ML estimates for known or invented materials (not simulated directly):

ML-r2SCAN meta-GGA gives palladium in tantalum at 550 K a ΔG_seg (bulk → GB) of -0.5 eV.